A fitted model's guesses for possibly hypothetical materials (not calculations):

## Sr$_4$BeRe$_2$O$_{12}$ (strontium beryllium rhenium oxide) (R$\bar{3}$m)
ML-DFT-r2SCAN results
estimated band gap with spin-orbit coupling: 2.08 eV

## Sc3Ta2CoP2Ru2 (P-3)
ML-DFT-r2SCAN results
states at the Fermi level: 0.430 per eV per atom

## C$_{22}$H$_{18}$N$_4$O$_2$ (P$\bar{1}$)
ML-r2SCAN with spin–orbit coupling results
valence spin splitting: 0.00 meV

## CoRu$_2$Pd intermetallic (P4/mmm)
ML-DFT-r2SCAN results
mean interband ε2 from 800 to 2500 nm: 92.0

## ScFe$_{12}$Ga$_6$ intermetallic (P4/mmm)
ML-DFT-r2SCAN results
colour CIELAB (L*): 79.6

## Cs6(AsF6)F6 (R-3)
ML-DFT-r2SCAN results
vibrational free energy (600 K): -182 meV/atom

## Bi6 O14 Re1 Ru1 Y2 (I4/mmm)
ML-DFT-r2SCAN results
daylight through a 10 nm film: 71.3 %

## Br3 Ge1 Na1 (R3m)
ML-r2SCAN+rVV10 and r2SCAN results
mean longitudinal polar phonon: 23.7 meV

## Ba2Pd5Al5 (Amm2)
ML-DFT-r2SCAN results
interband ε2 (2 eV): 12.8

## Ba$_2$CaGa$_2$N$_4$ (barium calcium gallium nitride) (C2/m)
ML-r2SCAN+rVV10 results
elastic constant (C11): 151 GPa

## ordered AgGaTe$_{1.5}$Se$_{0.5}$ (C2)
ML-r2SCAN+rVV10 shifted to the HSE06 gap results
onset of direct absorption at 1 per μm: 1.41 eV

## CaNi$_7$O$_{12}$ (calcium nickel oxide) (Im$\bar{3}$)
ML-r2SCAN+U results
Poisson ratio: 0.300